PaO(AsO4) [C2/c]
functional: ML-r²SCAN shifted to the HSE06 gap
direct contribution to the absorption coefficient at 589 nm: 0.0 per μm

YbTaO₃ [Pnma, orthorhombic]
functional: ML-r²SCAN+U and HSE06
integrated IR intensity (strongest peak): 830 km/mol